Estimates, from a fitted model

As1 Ca1 Si1 (RT): ML-estimated polycrystalline shear modulus = 39 GPa